To the reader: each result here is what a machine-learned model estimates the named functional would give, not a calculation or measurement. Some random noise has been added.

Going by surrogate DFT (r2SCAN), the energy of segregation (dopant at the optimal interface site minus dopant in the semiconductor) for an interstitial Pd atom placed at the Nb-on-Ge(111) interface (remark: an idealized interface) should be -2.3 eV.
Turning to vanadium in an interstitial position adjacent to a Cr-for-Si substitution in 3C-silicon carbide (F-43m), the surrogate hybrid DFT (HSE06) E_bind for neutral defects (> 0 is attractive) amounts to about 3.34 eV.
Estimated relaxed interfacial work of separation for Ag(111) in contact with GeO2(101) (rutile type) across an interface containing 4.3 atoms/nm² of H (remark: this method failed a lab check: a work of adhesion's change between two substrates) (surrogate r²SCAN+rVV10): 0.96 J/m2.
Surrogate r²SCAN+rVV10 predicts the interfacial work of separation (both surfaces relaxed, impurity retained by the one that binds it more strongly) for an overlayer of Os(0001) on W-terminated tungsten carbide-structured WC(0001) with O at 0.62 monolayer coverage at the buried interface (remark: this method has passed no lab check, and failed one on pairs that react) to be 1.66 J/m2.
Surrogate r²SCAN+rVV10 predicts the relaxed separation energy per unit area for Ir(111) deposited over Al at a dose of 1.1e15 cm^-2 on B-type pentoxide-structured Ta2O5(110) (remark: this method failed a lab check: a work of adhesion's change between two substrates) to be 2.4 J/m2.
The surrogate hybrid DFT (HSE06) number for the binding energy of the complex for neutral defects (energy cost of separating the pair) of an interstitial vanadium atom complexed with substitutional Al in diamond-cubic germanium (No. 227) is 1.5 eV.
Estimated binding energy (positive if they attract) (between neutral defects) for C$_{Sc}$-Ti$_{i}$ in cubic Sc$_{2}$O$_{3}$ (surrogate hybrid DFT (HSE06)): 3.9 eV.
The surrogate hybrid DFT (HSE06) functional places the binding energy (isolated defects minus complex) for neutral defects for Mo on Ga's site next to interstitial Ti in CuAu-I ordered InGaAs2 (P-4m2, an ordered alloy) at about 1.4 eV.
We report the surrogate DFT (r2SCAN) dopant segregation energy (positive if the dopant prefers the semiconductor interior to every interface site) for the Lu5Si3/Si(001) heterointerface hosting the Cu interstitial (remark: an idealized interface) as -1.9 eV.
Estimated work of separation after relaxation for Sn(100) deposited over O impurities at 1.0e15 cm⁻² on Ti-terminated 312 MAX-structured Ti3SiC2(0001) (remark: this method has passed no lab check, and failed one on pairs that react) (surrogate r²SCAN+rVV10): about 0.57 J/m2.
The surrogate DFT (r2SCAN) value of the solute segregation energy (energy with the dopant at its preferred interface site less that with it in the semiconductor) for a single Ta interstitial at the Si(111) face beneath a layer of LaGe (remark: an idealized interface) is -2.0 eV.
System: an Ag–As defect pair (Ag_Si–As_Si) in 3C-SiC; functional: surrogate hybrid DFT (HSE06); binding energy for neutral pair from neutral constituents (energy released on pairing): about 1.51 eV.
Result for a pair made of a Pd dopant on a N site and a vacancy on the O sublattice (Pd(N)–V(O)) in sinoite (Si2N2O), surrogate hybrid DFT (HSE06) level, binding energy (positive if they attract) (between neutral defects): 2.35 eV.
The surrogate hybrid DFT (HSE06) prediction for the complex binding energy for neutral defects (positive means attraction) of Pt on Si's site next to Sb on Ge's site in zinc-blende SiGe (F-43m, an ordered alloy) is about 1.2 eV.
The binding energy for neutral defects (> 0 is attractive) that surrogate hybrid DFT (HSE06) assigns to the V(S)-C(S) complex in 2H-MoS2 is 0.7 eV.
For reference, the surrogate hybrid DFT (HSE06) binding energy (positive if they attract) (between neutral defects) for the Fe–vacancy complex (Fe_B–V_B) in cubic boron arsenide (F-43m, No. 216) is 1.4 eV.
